Estimated by a model fitted to DFT

Te on Ge's site next to interstitial vanadium (V, which isn't a vacancy) in diamond-cubic Ge (Fd-3m) was studied in estimated HSE06, where its Eb (Te(Ge) (q = +2) + vanadiumᵢ (q = 0) + e⁻ → (Te(Ge)–vanadiumᵢ) (q = +1), energy released on pairing) equals 0.64 eV.

As on O's site next to interstitial H in monoclinic ZrO2 (P21/c) was studied in ML-estimated HSE06, where its Eb (As(O) (q = +7) + Hᵢ (q = +1) → (As(O)–Hᵢ) (q = +8), energy released on pairing) equals -0.79 eV.

The (Coᵢ–Ge(Si)) defect complex in 4H-carborundum was studied in estimated HSE06, where its Eb (Ge(Si) (q = 0) + Coᵢ (q = 0) → (Ge(Si)–Coᵢ) (q = 0), energy released on pairing) equals 0.04 eV.

Within ML-estimated HSE06, the (Hᵢ–K(Si)) defect complex in α-quartz silicon(IV) oxide (P3₂21) is found to have an Eb (K(Si) (q = 0) + Hᵢ (q = +1) → (K(Si)–Hᵢ) (q = +1), energy released on pairing) of 2.37 eV.

Within estimated HSE06, interstitial C next to interstitial Cl in diamond cubic Si (Fd-3m) is found to have an Eb (EF = Ev + Eg/2, energy released on pairing) of 1.71 eV.

Within ML-HSE06, the (Gaᵢ–Hf(Ga)) defect complex in wurtzite gallium mononitride is found to have an Eb (neutral pair from neutral constituents, energy released on pairing) of 0.65 eV.

The (O(Ga)–Li(Ga)) defect complex in beta-gallia (C2/m) was studied in ML-HSE06, where its Eb (Li(Ga) (q = -2) + O(Ga) (q = 0) → (Li(Ga)–O(Ga)) (q = -2), energy released on pairing) equals 0.81 eV.

Within ML-estimated HSE06, the (Fᵢ–As(O)) defect complex in HfO₂ (hafnium dioxide) (Pca2₁) is found to have an Eb (As(O) (q = +3) + Fᵢ (q = -1) → (As(O)–Fᵢ) (q = +2), energy released on pairing) of 1.8 eV.